Estimated by a model fitted to DFT

Formula & Theory & Remark & Work of separation [J/m²] \\
\hline
L21 Co$_2$FeAl (110) deposited on orthorhombic RuAs$_2$ (010) & ML-r2SCAN+rVV10 & this method failed a lab check: work of separation & 2.97 \\
Ca (111)/NbSi$_2$ (0001) interface & ML-r2SCAN+rVV10 & this method has passed no lab check, and failed one on pairs that react & 2.29 \\